Estimated by a model fitted to DFT

{"formula": "wurtzite ZnO", "case": "S on O's site next to Se on O's site", "xc": "ML-predicted HSE06", "remark": "shallow levels aren't counted", "transition level above valence band (+1/0) [eV]": 0.59}
{"formula": "monoclinic HfO2", "case": "Lu_Hf-Be_i complex", "xc": "ML-estimated HSE06", "remark": "shallow levels aren't counted", "ε(+1/-1) referenced to the valence band edge [eV]": 4.59}